Formula & Space group & Case & Theory & Remark & Result \\
\hline
amorphous SiO$_{2}$/HfO$_{2}$ stack with an oxide layer whose cations are 75% promethium and 25% beryllium & - & - & ML-DFT-r2SCAN & a learned potential made the glass; this method failed a lab check; the HfO2 is largely crystalline & V$_{th}$ shift -0.442 V \\
MgLa/gallium arsenide (100) & - & - & ML-r²SCAN with HSE06 band edges & this method failed a lab check & φ$_{Bn}$ 0.26 eV \\
Tl in hcp Co at 750 K & - & - & ML-DFT-r2SCAN & - & ΔG$_{seg}$ (bulk → GB) -0.82 eV \\
Ba2IrS4 & Pbca & - & ML-DFT-r2SCAN & - & m$_{h}$ 4.0 mₑ \\
trigonal BeNbZr$_{2}$B$_{5}$ & P3m1 & - & ML-DFT-r2SCAN & - & Drude plasma frequency calculated with r2SCAN 3.46 eV \\
tetragonal InGaP$_{2}$(001) [zincblende (100)]/orthorhombic ZrGeTe$_{4}$(010) interface & - & - & ML-r²SCAN+rVV10 with HSE06 band edges & - & VBM of InGaP$_{2}$ relative to ZrGeTe$_{4}$ -0.19 eV \\
interface between largely disordered Ti$_{3}$Ir and a-ZrO$_{2}$ & - & - & ML-DFT-r2SCAN & a learned potential made the glass; this method failed a lab check & effective gate work function φ$_{m}$,eff 3.67 eV \\
monoclinic SnSc$_{2}$S$_{5}$(001) & C2/m & from the bulk band edges & ML-DFT-HSE06 & - & VBM depth below vacuum 6.54 eV \\
ZrZn on ZnSe(001) & - & - & ML-r²SCAN with HSE06 band edges & this method failed a lab check & φ$_{Bn}$ 0.96 eV \\
orthorhombic MoTaRbSeS$_{3}$ & Pmm2 & Ba substituting for Rb & ML-DFT-HSE06 & further charges may be stable & donor level (+/0) above E$_{v}$ 1.38 eV \\
YGa/aluminum phosphide (001) & - & - & ML-DFT-r2SCAN & - & interfacial energy -0.37 J m-2 \\
tetragonal ordered AgSbTe$_{1.5}$Se$_{1.5}$ & I4/mmm & - & ML-r²SCAN+rVV10 & - & ΔE$_{f}$ -0.06 eV atom⁻¹ \\